Note: every value here is a machine-learned estimate of the named method's result; none was calculated or measured. Some random noise has been added.

Q: What is the ML-estimated HSE06 binding energy of the complex (> 0 is attractive) for neutral defects for interstitial H next to interstitial Hf in Cu2O (Pn-3m)? A: 1.0 eV.
With exchange and correlation described by ML-estimated HSE06, the interstitial detachment energy (cost of moving the added interstitial far from the cluster, all species neutral) for boron at an interstitial site added to a monovacancy with one Bi substituted in its first shell in diamond-cubic germanium is 4.8 eV.
Note that the ML-estimated r²SCAN segregation energy per dopant atom for substitutional aluminum at the interface of Ge(110) with an overlayer of ZrSi (remark: an idealized interface) is about -0.7 eV.
We consider diamond cubic Si (Fd-3m) containing the nickel interstitial attached to the vacancy-centred Sn3V cluster, for which the ML-estimated HSE06 attachment energy (one extra neutral interstitial joining a neutral cluster, positive if bound) is 2.24 eV.
The ML-estimated HSE06 functional places the binding energy (positive if they attract) (between neutral defects) for the H_Si–Feᵢ pair in zinc-blende Si₀.₅Ge₀.₅ (F4̄3m, cubic, long-range-ordered alloy) at 2.72 eV.
The short answer is that the ML-estimated HSE06 pair binding energy (positive if bound) for neutral pair from neutral constituents for the Sn_Al-Co_i associate in wurtzite AlN (#186) is 0.4 eV.
ML-estimated HSE06 sequential binding energy (energy with which the preformed neutral cluster holds one further neutral interstitial) for Si (silicon) containing aluminum at an interstitial site attached to a vacancy whose nearest neighbours include four In: 1.7 eV.
The ML-estimated r²SCAN functional places the segregation energy (minimum dopant energy over interface sites minus its energy within the semiconductor) for phosphorus on a host lattice site at the interface between Y5Ge3 and Si(001) (remark: an idealized interface) at -1.1 eV.
For the stepwise interstitial binding energy of interstitial ruthenium attached to a vacancy decorated with two P on adjacent substitutional sites in diamond-cubic germanium (Fd-3m) (remark: all defects neutral), ML-estimated HSE06 yields 4.0 eV.
The value we adopt for the ML-estimated r²SCAN segregation energy (final minus initial energy as the dopant leaves the semiconductor interior for the best interface site) of the PtGe2/Ge(001) interface with one vanadium atom in an interstitial position (remark: an idealized interface) is about -3.08 eV.
